ML-r2SCAN+rVV10 gives Al6Sb4Te3 (Imm2) an E_f of -0.33 eV atom⁻¹.